Estimated by a model fitted to DFT

surrogate HSE06 predicts that a nearest-neighbor pair of substitutional S on the N sublattice and I replacing a N atom in cubic BN has a binding energy with the Fermi level at the conduction band's bottom of 0.13 eV.
estimated r2SCAN gives C migration by the vacancy mechanism in HfO2 in P21/c (monoclinic, on O's site, paired with a vacancy of O, charge -2) a rate-limiting migration barrier of 3.24 eV.
ML-predicted HSE06 gives Ga on C's site next to In on C's site in diamond (C) (remark: shallow levels aren't counted) a transition level below conduction band (+1/0) of 4.51 eV.
ML-HSE06 gives the Cl_i defect and an interstitial Co atom on neighbouring sites in β-SiC an energy lowering upon pairing, Cl_i(-1) + Co_i(+1) → Cl_i–Co_i(0) of 1.04 eV.